Properties predicted by machine learning for possibly hypothetical materials (not calculations).

Calculations on monolayer HfSe2 on PdTe2 with ML-r2SCAN+rVV10 yield a work per unit area to rigidly separate the interface of 0.26 J/m².

With ML-r2SCAN+rVV10, we obtain for a RhTe₂ contact to ML WSSe (Se side down) a work per unit area to rigidly separate the interface of 0.31 J/m².

With ML-r2SCAN+rVV10, we obtain for a TaC(100) contact to ML WSi₂N₄ a work per unit area to rigidly separate the interface of 0.44 J/m².

Calculations on a Ti(101̄1) contact to ML Bi₂Te₃ with ML-r2SCAN+rVV10 yield a work per unit area to rigidly separate the interface of 4.11 J/m².